Machine-learning estimates, not calculations

compound; case; functional; remark; result
alpha-quartz SiO2; Ga_Si–Y_Si complex; ML-HSE06; shallow levels aren't counted; acceptor ionization energy (0/-1) 1.96 eV
A-type La2O3; As_O–Sc_La complex; ML-estimated HSE06; shallow levels aren't counted; trap level E_t − E_v (+5/+3) 1.8 eV